| crystal | symmetry | theory | static dielectric constant κ |
|---|---|---|---|
| ZnIrF6 | R-3, rhombohedral | ML-r²SCAN and HSE06 | 5.7 |
| BaNa2HfGe2O8 | C2/m, monoclinic | ML-r²SCAN+U and HSE06 | 14 |
| CrSiS3 | R-3, rhombohedral | ML-r²SCAN+rVV10 and HSE06 | 9 |
| HfZr3Ge4O16 | I41/amd | ML-r²SCAN0 | 13 |
| SrNa2SnSe4 | I222, orthorhombic | ML-r²SCAN and r²SCAN+rVV10 | 12 |
| Mg2GeS4 | Pnma | ML-r²SCAN and r²SCAN+rVV10 | 9 |
| LiTlP2O7 | P21, monoclinic | ML-r²SCAN+U, with HSE06's ε∞ | 8 |
| FrGdSe2 | R-3m, rhombohedral | ML-r²SCAN and r²SCAN+rVV10 | 13 |
| MgGe2O5 | Cc, monoclinic | ML-DFT-r2SCAN | 12 |
| InGaCl6 | R-3, rhombohedral | ML-DFT-r2SCAN | 7 |
| sodium selenoantimonate | P-421c, tetragonal | ML-DFT-r2SCAN | 13 |
| Ca10Be3Sn7As18 | I41/acd | ML-DFT-r2SCAN | 22 |
| cesium tetrabromocadmate | P21/m, monoclinic | ML-r²SCAN and r²SCAN+rVV10 | 7 |
| Cd2ZnAlSi2N5Se | P1 | ML-HSEsol | 10 |
| KTl2NbTe4 | Ama2 | ML-r²SCAN and r²SCAN+rVV10 | 15 |
| CoAs2O4 | P42/m, tetragonal | ML-r²SCAN+U and PBEsol+U | 9 |
| Sr2Ti7O16 | R-3, rhombohedral | ML-DFT-r2SCAN | 83 |
| Cs4Rb2H4Se2I3Cl3 | P-1, triclinic | ML-r²SCAN+rVV10 and PBEsol+U | 6.3 |
| BaZn2Si2S7 | Cmcm | ML-DFT-r2SCAN | 10 |
| NdBH3NO3 | P21/c, monoclinic | ML-DFT-r2SCAN | 9 |
| YLi3S3 | P-31m, trigonal | ML-DFT-r2SCAN | 11 |
| MgSnP2 | P-4m2, tetragonal | ML-DFT-r2SCAN | 11 |
| In3AsF6 | P21/c, monoclinic | ML-r²SCAN+U and HSE06 | 23 |
| NaGdTiO4 | P4/nmm, tetragonal | ML-r²SCAN and HSE06 | 26 |
| K3Cr3TiO8 | R-3m, rhombohedral | ML-r²SCAN+U and PBEsol+U | 12 |
| K2Se2 | P-62m | ML-HSEsol | 5.5 |
| CdThTeO6 | P-31c, trigonal | ML-DFT-r2SCAN | 15 |
| Rb3CaH5 | P4/mbm, tetragonal | ML-DFT-r2SCAN | 9 |
| Pa2N2Ge | P-3m1 | ML-DFT-r2SCAN | 46 |
| Cs2Tl8Al10HfGe9O40 | P-4, tetragonal | ML-DFT-HSE06 | 12 |
| Ba2HfZrN4 | P4mm, tetragonal | ML-DFT-r2SCAN | 28 |
| aluminum vanadate | P-1, triclinic | ML-DFT-r2SCAN | 9 |